# Learned estimates of DFT results for possibly hypothetical materials (not calculations)

We ran ML-r²SCAN+rVV10 on the (100) surface of CaAl2O4 (P21/m) and found that its ionisation energy is 4.7 eV.
We ran ML-r²SCAN on the (110) face of indium selenide (In2Se5) (C2/m) and found that its ionisation energy is 5.6 eV.
We ran ML-r²SCAN on the (10-14) surface of Mg2TiTa2O9 (R-3c) and found that its ionisation energy is 7.2 eV.
When the (130) surface of Cd2TeS (Pmc21) is calculated with ML-r²SCAN, the ionisation energy is 5.8 eV.
When the (010) face of potassium lanthanum molybdenum oxide (KLaMo2O8) (Pbcn) is calculated with ML-r²SCAN, the ionisation energy is 6.1 eV.
When the (110) Ag3TaSe2As2 surface (Pmn21) is calculated with ML-r²SCAN, the ionisation energy is 5.0 eV.
When the (31-1) face of lithium terbium yttrium selenide (Li2TbYSe4) (P2/m) is calculated with ML-r²SCAN+rVV10 (remark: 4f levels left out), the ionisation energy is 5.3 eV.
We ran ML-r²SCAN+rVV10 on the (001) Zn2P2S7 surface (C2) and found that its ionisation energy is 6.4 eV.
When the (10-1) face of uranium oxide (UO3) (C2/c) is calculated with ML-r²SCAN, the ionisation energy is 7.6 eV.
When the (011) face of thallium molybdenum oxide (TlMoO4) (Cmce) is calculated with ML-r²SCAN+U, the ionisation energy is 7.3 eV.
We ran ML-r²SCAN+rVV10 on the (010) face of francium silver sulfide (FrAgS) (Cmcm) and found that its ionisation energy is 3.7 eV.
We ran ML-r²SCAN+rVV10 on the (100) Mg2Cd2Te3S surface (C2) and found that its ionisation energy is 6.0 eV.
When the (001) face of VO(TaO4) (Pnma) is calculated with ML-r²SCAN, the ionisation energy is 8.5 eV.
When the (33-1) C6H3F3 surface (C2/c) is calculated with ML-r²SCAN+rVV10, the ionisation energy is 6.8 eV.
When the (100) face of zinc gallium indium oxide (ZnGaInO4) (Cmcm) is calculated with ML-r²SCAN, the ionisation energy is 6.5 eV.
We ran ML-r²SCAN on the (31-1) face of Gd2O2(SO4) (C2/c) and found that its ionisation energy is 6.8 eV.